The following values are all machine-learning estimates of the named functional's results, rather than calculations or measurements. Some random noise has been added.

Estimated r2SCAN segregation energy (dopant energy at the best interface site minus that inside the semiconductor) for one Si atom in place of a host Ge atom at the Ni3Si/Ge(110) interface (remark: an idealized interface): about 0.0 eV.
Going by estimated HSE06, the binding energy of the added interstitial for the complex formed when a single Al interstitial joins a dopant-vacancy complex of composition AlV in germanium (remark: all defects neutral) should be 4.5 eV.
The entry for a complex of B substituting for Ce and a single Pd interstitial at nearest-neighbour separation in CeO2 (remark: all defects neutral) records the estimated HSE06 pair binding energy as 3.61 eV.
The defect-pair binding energy for a vacancy left by a missing O atom in Y2O3 after capturing an interstitial Sc atom (remark: all defects neutral), according to estimated HSE06, is 1.6 eV.
Estimated segregation energy (final minus initial energy as the dopant leaves the semiconductor interior for the best interface site) for the amorphous HfTiO4/Si(001) heterointerface hosting an interstitial Mo atom (remark: an idealized interface; a learned potential made the glass) (estimated r2SCAN): -0.05 eV.
Within the estimated r2SCAN approximation, the interface segregation energy (referenced to the dopant inside the semiconductor, negative if the best interface site attracts it) for a single Ta interstitial where TaNi2 meets Si(111) (remark: an idealized interface) takes the value -2.5 eV.
We report the estimated HSE06 binding energy (cost of moving the two defects far apart, all species neutral) for a pair of adjacent defects in SiGe, ordered as zinc blende (the real alloy is random) comprising one Sr atom in place of a host Si atom and the Cr interstitial as 2.25 eV.
Modelling germanium containing the Al-on-Ge substitution and the N-on-Ge substitution as nearest neighbours with estimated HSE06, one finds that the pair binding energy (neutral charge states, negative if unbound) is about 1.9 eV.
Density functional theory with estimated HSE06 puts the defect-defect binding energy for C with the O interstitial sitting right next to the Be-on-C substitution (remark: all defects neutral) at 4.11 eV.
Based on estimated HSE06, the neutral complex binding energy for CaF2 containing Ta at an interstitial site and the Na-on-Ca substitution as nearest neighbours is estimated at about 7.9 eV.
The short answer is that the estimated HSE06 binding energy (drop in energy from two distant neutral defects to one neutral pair) for an extra Nb atom between lattice sites paired with the W_i defect at nearest-neighbour distance in bulk 2H-WS2 is 1.2 eV.
